Surrogate-model predictions

[surrogate r2SCAN+rVV10] Ni2In3(0001) [P-3m1]/As(0001) [R-3m] junction: work of separation = 0.69 J/m^2
[surrogate r2SCAN+rVV10] NbN(100) [Fm-3m]/Na3OCl(100) [Pm-3m] junction (remark: this method failed a lab check: work of separation): work of separation = 1.84 J/m^2
[surrogate r2SCAN+rVV10] R-3m Cs2O(0001) on Fm-3m GeTe(111): work of separation = 0.45 J/m^2
[surrogate r2SCAN+rVV10] Al-ended Ti2AlN(0001) covered by Sr(001) (remark: this method has passed no lab check, and failed one on pairs that react): work of separation = 1.29 J/m^2